These calculated values have been blurred a little, so none is exact

Task: estimate the approximate HSE06 result for Sc on Hf's site next to a vacancy of O in HfZrO4 (space group Pc) (an ordered alloy).
Answer: transition level above valence band (-2/-3) 4.5 eV

Q: What does approximate HSE06 give for N on O's site next to Si on Hf's site in o-HfO2 (space group Pca21) (remark: N_O–Si_Hf(+4) has rearranged away from the named sites)?
A: The transition level above valence band (+4/+3) is 1.28 eV.